Machine-learning estimates, not calculations

At the surrogate r²SCAN level, Cd diffusing interstitially in monoclinic HfO₂ (2+ charge state) shows a migration barrier of 2.52 eV.